# Output of a DFT surrogate for possibly hypothetical materials

* InAlTeO6 (R3m, no. 160): ML-r²SCAN (remark: without LO-TO splitting) highest phonon wavenumber at q = 0 (without LO–TO splitting) 798 cm⁻¹
* CaBi2SeS3 (Fd-3m, no. 227): ML-r²SCAN (remark: without LO-TO splitting) highest phonon wavenumber at q = 0 (without LO–TO splitting) 271 cm⁻¹
* K2CuTe2AsSe2 (R3): ML-r²SCAN (remark: without LO-TO splitting) highest phonon wavenumber at q = 0 (without LO–TO splitting) 246 cm⁻¹
* Cs2NbOCl5 (I4mm, no. 107): ML-r²SCAN (remark: without LO-TO splitting) highest phonon wavenumber at q = 0 (without LO–TO splitting) 752 cm⁻¹
* La3Rh2Ga4 (C2/m, no. 12): ML-r²SCAN (remark: without LO-TO splitting) highest phonon wavenumber at q = 0 (without LO–TO splitting) 213 cm⁻¹
* Sr3SeS2 (Immm, no. 71): ML-r2SCAN+rVV10 (remark: without LO-TO splitting) highest phonon wavenumber at q = 0 (without LO–TO splitting) 222 cm⁻¹
* Pd2CuCd (P4/mmm, no. 123): ML-r²SCAN (remark: without LO-TO splitting) highest phonon wavenumber at q = 0 (without LO–TO splitting) 208 cm⁻¹
* YNiGa4 (Cmcm, no. 63): ML-r²SCAN (remark: without LO-TO splitting) highest phonon wavenumber at q = 0 (without LO–TO splitting) 274 cm⁻¹
* Zn2CdF6 (Fm-3m): ML-r²SCAN (remark: without LO-TO splitting) highest phonon wavenumber at q = 0 (without LO–TO splitting) 484 cm⁻¹
* Ta2Se (P4/nmm, no. 129): ML-r2SCAN+rVV10 (remark: without LO-TO splitting) highest phonon wavenumber at q = 0 (without LO–TO splitting) 214 cm⁻¹
* BiMnSe2Br (C2/m, no. 12): ML-r²SCAN (remark: without LO-TO splitting) highest phonon wavenumber at q = 0 (without LO–TO splitting) 206 cm⁻¹
* Mn3In2CuO10 (Imma, no. 74): ML-r2SCAN+U (remark: without LO-TO splitting) highest phonon wavenumber at q = 0 (without LO–TO splitting) 722 cm⁻¹
* SrZrV2O8 (P-3m1, no. 164): ML-r²SCAN (remark: without LO-TO splitting) highest phonon wavenumber at q = 0 (without LO–TO splitting) 985 cm⁻¹
* CuB2O4 (P21/m, no. 11): ML-r²SCAN (remark: without LO-TO splitting) highest phonon wavenumber at q = 0 (without LO–TO splitting) 1190 cm⁻¹
* Cs3FeS3 (Pmna, no. 53): ML-r2SCAN+rVV10 (remark: without LO-TO splitting) highest phonon wavenumber at q = 0 (without LO–TO splitting) 368 cm⁻¹
* CaMg2Se3 (Cc, no. 9): ML-r²SCAN (remark: without LO-TO splitting) highest phonon wavenumber at q = 0 (without LO–TO splitting) 301 cm⁻¹
* CaZrO3 (Pm-3m, no. 221): ML-r2SCANh (remark: without LO-TO splitting) highest phonon wavenumber at q = 0 (without LO–TO splitting) 604 cm⁻¹
* CdZnS2 (P-4m2): ML-r2SCAN+rVV10 (remark: without LO-TO splitting) highest phonon wavenumber at q = 0 (without LO–TO splitting) 307 cm⁻¹
* BeAl4As4Te (Imm2, no. 44): ML-r²SCAN (remark: without LO-TO splitting) highest phonon wavenumber at q = 0 (without LO–TO splitting) 472 cm⁻¹
* KAlH4 (I41/a, no. 88): ML-r²SCAN (remark: without LO-TO splitting) highest phonon wavenumber at q = 0 (without LO–TO splitting) 1809 cm⁻¹
* AgCoTe2 (P63/mmc): ML-r²SCAN (remark: without LO-TO splitting) highest phonon wavenumber at q = 0 (without LO–TO splitting) 249 cm⁻¹
* Sr2YF7 (P1): ML-PBEsol+U (remark: without LO-TO splitting) highest phonon wavenumber at q = 0 (without LO–TO splitting) 434 cm⁻¹
* GdAl7Nb8O32 (Pm, no. 6): ML-r²SCAN (remark: without LO-TO splitting) highest phonon wavenumber at q = 0 (without LO–TO splitting) 941 cm⁻¹
* Ba3Ca5Be2As5I5 (Cmc21, no. 36): ML-r2SCAN+rVV10 (remark: without LO-TO splitting) highest phonon wavenumber at q = 0 (without LO–TO splitting) 500 cm⁻¹